## P21/m MoTe2(001) on I-42d CuInSe2(101), fit 3
ML-r²SCAN+rVV10 results
interface dipole: -0.20 eV

## BaSrB2O5 (P21/c)
ML-r2SCAN results
hole mass (along c): 7.8 m_e

## Hf2Sc2TaSn (P4/nmm)
ML-r2SCAN results
interband ε2 (5 eV): 9.1

## C15H10O3 (Cc)
ML-r²SCAN+rVV10 results
hydrostatic bulk modulus: 11 GPa